These calculated values have been blurred a little, so none is exact

Within approximate HSE06, the 1NN complex of one Li atom in place of a host Zn atom with the Sn_In substitutional defect in InGaZnO4 in P2/m (an ordered alloy) is found to have an energy released by the reaction Li_Zn(+1) + Sn_In(+1) → Li_Zn–Sn_In(+2) of -0.15 eV. Ga on Zr's site next to N on O's site in monoclinic ZrO2 in P21/c was studied in approximate HSE06 (remark: Ga_Zr–N_O(+6) may not be converged; the host may rearrange around Ga_Zr(+1)), where its binding energy (positive if they attract) (Ga_Zr(+1) + N_O(+5) → Ga_Zr–N_O(+6)) equals 2.15 eV. Within approximate HSE06, the Al_Zr-Si_Hf complex in HfZrO4 in Pc (an ordered alloy) (remark: some electrons of Al_Zr–Si_Hf(-2) may be the host's own) is found to have a fixed-charge binding energy (q = -2) of 0.14 eV. Within approximate HSE06, substitutional W on the Hf sublattice paired with a missing O atom in monoclinic HfO2 is found to have an energy gain upon W_Hf(0) + v_O(0) → W_Hf–v_O(0) of 0.77 eV. Within approximate HSE06, a complex of La at an Al site and La on the Al site in α-Al2O3 is found to have a binding energy evaluated at the conduction band's bottom of 0.27 eV. Within approximate HSE06, the nearest-neighbour configuration of a single C atom replacing As and an interstitial Li atom in zinc-blende GaAs is found to have a binding energy (positive if they attract) (Fermi level at the conduction band's bottom) of 0.39 eV. The N_O-Sn_Zn pair in zincite (ZnO) was studied in approximate HSE06, where its defect-pair binding energy for N_O(-1) + Sn_Zn(+2) → N_O–Sn_Zn(+1) equals 1.63 eV. A nearest-neighbor pair of nitrogen at an oxygen site and substitutional fluorine on the oxygen sublattice in anatase (TiO2) was studied in approximate HSE06 (remark: F_O–N_O(+8) may not be converged; the host may rearrange around N_O(+7); N_O(+7) may not be converged), where its stabilization energy of the pair in F_O(+1) + N_O(+7) → F_O–N_O(+8) equals -1.6 eV.